Machine-learning estimates, not calculations

Hf5Ge3 (0001)/AlP (111)A
functional: ML-r²SCAN+rVV10
remark: this method failed a lab check: work of separation
W_sep: 2.67 J/m²

Pm-3m TbMg(100) on P63/mmc Ti(10-10)
functional: ML-r²SCAN+rVV10
W_sep: 2.81 J/m²

Bi (0001) coating on MoN (0001)
functional: ML-r²SCAN+rVV10
remark: this method has passed no lab check, and failed one on pairs that react
W_sep: 0.78 J/m²

Ta2Si (112)/InF3 (0001)
functional: ML-r²SCAN+rVV10
remark: this method failed a lab check: work of separation
W_sep: 2.24 J/m²

Pm-3m YB6(111) on Fddd Ag2SO4(001)
functional: ML-r²SCAN+rVV10
remark: this method failed a lab check: work of separation
W_sep: 1.57 J/m²

Zr2Si (001)/CaSc2O4 (001)
functional: ML-r²SCAN+rVV10
remark: this method failed a lab check: work of separation
W_sep: 2.04 J/m²

Pm-3m UO3(110) on Fd-3m MgAl2O4(100)
functional: ML-r²SCAN+rVV10
W_sep: 2.12 J/m²

ThN (100)/Mo2GaC (0001)
functional: ML-r²SCAN+rVV10
W_sep: 2.99 J/m²

LaPd3 (110)/BaZnOS (010)
functional: ML-r²SCAN+rVV10
remark: this method failed a lab check: work of separation
W_sep: 1.22 J/m²

MgTiO3 (01-12)/SrCN2 (11-20)
functional: ML-r²SCAN+rVV10
W_sep: 0.98 J/m²

ZrTe3 (001)/Cd (10-10)
functional: ML-r²SCAN+rVV10
W_sep: 0.65 J/m²

CoSi2 (110)/La2Zr2O7 (110)
functional: ML-r²SCAN+rVV10
remark: this method failed a lab check: work of separation
W_sep: 1.06 J/m²

Fe(110) on VSi2(0001) (C40 structure)
functional: ML-r²SCAN+rVV10
remark: this method has passed no lab check, and failed one on pairs that react
W_sep: 4.75 J/m²

NiAs (10-10)/ZrB12 (111)
functional: ML-r²SCAN+rVV10
W_sep: 2.11 J/m²

ZnO (11-20)/Na2O (110)
functional: ML-r²SCAN+rVV10
W_sep: 1.1 J/m²

TiN(001) on Sr-ended SrZrO3(010) (orthorhombic perovskite structure)
functional: ML-r²SCAN+rVV10
remark: this method failed a lab check: a work of adhesion's change between two substrates
W_sep: 1.1 J/m²

Ti3Al (0001)/SrTl (110)
functional: ML-r²SCAN+rVV10
W_sep: 2.06 J/m²

TiSi (110)/cubic ZrO2 (110)
functional: ML-r²SCAN+rVV10
remark: this method failed a lab check: work of separation
W_sep: 1.7 J/m²

P-31m Ta2N(0001) on Fm-3m PbTe(111)
functional: ML-r²SCAN+rVV10
remark: this method failed a lab check: work of separation
W_sep: 2.44 J/m²

Pnma SrH2(100) on R-3m NaHoS2(10-11)
functional: ML-r²SCAN+rVV10
W_sep: 0.7 J/m²

TaC (100)/Ti2GaN (10-11)
functional: ML-r²SCAN+rVV10
W_sep: 2.16 J/m²

MnPd (110)/SrTiO3 (110)
functional: ML-r²SCAN+rVV10
remark: this method failed a lab check: work of separation
W_sep: 1.34 J/m²

Ce (111) coating on MoB2 (01−12)
functional: ML-r²SCAN+rVV10
remark: this method has passed no lab check, and failed one on pairs that react
W_sep: 3.66 J/m²

Fm-3m RbF(100) on F-43m ZnS(100)
functional: ML-r²SCAN+rVV10
W_sep: 0.63 J/m²